Neural-network predictions

1. yttrium copper antimonide Y3Cu2Sb4 (C2/m, monoclinic): ML-r²SCAN B0 69 GPa
2. amorphous Sc0.7In0.3O1.65 on GaN: ML-r2SCAN with hybrid band edges (remark: a learned potential made the glass; this method failed a lab check) electron tunneling barrier 0.4 eV
3. amorphous Zn0.7Ga0.3O1.15 on GaN: ML-r2SCAN with hybrid band edges (remark: a learned potential made the glass; this method failed a lab check) electron tunneling barrier -0.3 eV
4. a-(SiO2)0.611(HfO2)0.352(Al2O3)0.036: ML-r2SCAN+rVV10 (remark: a learned potential made the glass) formation energy -3.2 eV atom⁻¹
5. Sc5Bi3S (P63/mcm), (11-22) surface: ML-r²SCAN work function 3.5 eV
6. intermetallic CeAuMg2 (Immm, orthorhombic): ML-r²SCAN heat of formation -0.5 eV atom⁻¹
7. Pt(001) on top of MoSi2(001): ML-r2SCAN+rVV10 (remark: this method failed a lab check) interfacial work of separation 5.1 J/m2
8. a-(ZrO2)0.69(HfO2)0.14(MgO)0.14(TiO2)0.03: ML-r2SCAN+rVV10 (remark: a learned potential made the glass) formation energy -3.6 eV atom⁻¹